Machine-learning estimates, not calculations

SrSi6N8(010) [Imm2]/CaCO3(10-14) [R-3c] by surrogate r2SCAN+rVV10 => work of separation 1.59 J/m²
Al(111) deposited on B-ended CuAl2-type Ta2B(001) by surrogate r2SCAN+rVV10 (remark: this method has passed no lab check, and failed one on pairs that react) => work of separation 3.13 J/m²
Pt2Si(112) [I4/mmm]/W2B(211) [I4/mcm] by surrogate r2SCAN+rVV10 => work of separation 3.9 J/m²
Cmc21 WP2(010) on P-6m2 WC(11-20) by surrogate r2SCAN+rVV10 => work of separation 3.24 J/m²
Au(110) [Fm-3m]/Nb3B4(001) [Immm] by surrogate r2SCAN+rVV10 => work of separation 3.53 J/m²
Ir(100) [Fm-3m]/BaO2(110) [I4/mmm] by surrogate r2SCAN+rVV10 (remark: this method failed a lab check: work of separation) => work of separation 1.19 J/m²
ScGe(001) [Cmcm]/Al(111) [Fm-3m] by surrogate r2SCAN+rVV10 => work of separation 1.85 J/m²
I4/mcm Ta2Si(112) on R-3 MgPdF6(0001) by surrogate r2SCAN+rVV10 (remark: this method failed a lab check: work of separation) => work of separation 5.49 J/m²
ZrB12(110) [Fm-3m]/Li3N(10-10) [P6/mmm] by surrogate r2SCAN+rVV10 (remark: this method failed a lab check: work of separation) => work of separation 2.45 J/m²
Na(110) deposited on Nb-ended aluminium diboride-type NbB2(0001) by surrogate r2SCAN+rVV10 (remark: this method has passed no lab check, and failed one on pairs that react) => work of separation 1.34 J/m²
Pt3Sn(111) on CoSi2(110) (fluorite structure) by surrogate r2SCAN+rVV10 (remark: this method has passed no lab check, and failed one on pairs that react) => work of separation 3.17 J/m²
Ta2C(10-10) [P-3m1]/PbSe(100) [Fm-3m] by surrogate r2SCAN+rVV10 (remark: this method failed a lab check: work of separation) => work of separation 3.02 J/m²
GaBO3(10-11) [R-3c]/SrCaSi(100) [Pnma] by surrogate r2SCAN+rVV10 => work of separation 1.77 J/m²
Co2MnGe(100) [Fm-3m]/RuO2(110) [P42/mnm] by surrogate r2SCAN+rVV10 => work of separation 3.29 J/m²
Fm-3m Rh(111) on I4/mcm TiSb2(112) by surrogate r2SCAN+rVV10 => work of separation 3.54 J/m²
CoAl(110) deposited on Si-ended W5Si3-type Mo5Si3(110) by surrogate r2SCAN+rVV10 (remark: this method has passed no lab check, and failed one on pairs that react) => work of separation 3.59 J/m²
Ag(001) deposited on Sr-ended orthorhombic perovskite-type SrSnO3(010) by surrogate r2SCAN+rVV10 (remark: this method failed a lab check: a work of adhesion's change between two substrates) => work of separation 0.84 J/m²
C2/m TaTe2(20-1) on P21/c Pd7Se2(100) by surrogate r2SCAN+rVV10 => work of separation 1.2 J/m²
Pnma PtSi(101) on Pm-3m CoGa(110) by surrogate r2SCAN+rVV10 => work of separation 2.77 J/m²
C2/m As2Te3(201) on Fm-3m MgS(100) by surrogate r2SCAN+rVV10 => work of separation 0.26 J/m²
Sc2S3(001) [Fddd]/CeO2(110) [Fm-3m] by surrogate r2SCAN+rVV10 => work of separation 1.08 J/m²
In(101) deposited on α-MoB-type MoB(112) by surrogate r2SCAN+rVV10 (remark: this method has passed no lab check, and failed one on pairs that react) => work of separation 2.05 J/m²
Hf(10-10) [P63/mmc]/RbCl(100) [Fm-3m] by surrogate r2SCAN+rVV10 (remark: this method failed a lab check: work of separation) => work of separation 0.54 J/m²
Fm-3m NbN(100) on P-3m1 Hf2N2S(0001) by surrogate r2SCAN+rVV10 (remark: this method failed a lab check: work of separation) => work of separation 2.07 J/m²
RuAl(110) [Pm-3m]/Ta2AlC(0001) [P63/mmc] by surrogate r2SCAN+rVV10 => work of separation 5.57 J/m²
WSi2(101) [I4/mmm]/Al(111) [Fm-3m] by surrogate r2SCAN+rVV10 => work of separation 2.37 J/m²
Mo2N(001) [I41/amd]/Bi2Se3(0001) [R-3m] by surrogate r2SCAN+rVV10 (remark: this method failed a lab check: work of separation) => work of separation 1.36 J/m²
Fm-3m Pd(111) on P4/nmm LaCuOSe(101) by surrogate r2SCAN+rVV10 (remark: this method failed a lab check: work of separation) => work of separation 1.74 J/m²
Ti2AlN(10-10) [P63/mmc]/MgPd(100) [Pm-3m] by surrogate r2SCAN+rVV10 => work of separation 2.24 J/m²
Au(110) [Fm-3m]/Cs2SnCl6(110) [Fm-3m] by surrogate r2SCAN+rVV10 (remark: this method failed a lab check: work of separation) => work of separation 0.33 J/m²
Cmcm TlI(001) on F-43m TmNiSb(100) by surrogate r2SCAN+rVV10 => work of separation 1.01 J/m²
KTaO3(110) [Pm-3m]/SrZrO3(001) [Pnma] by surrogate r2SCAN+rVV10 => work of separation 3 J/m²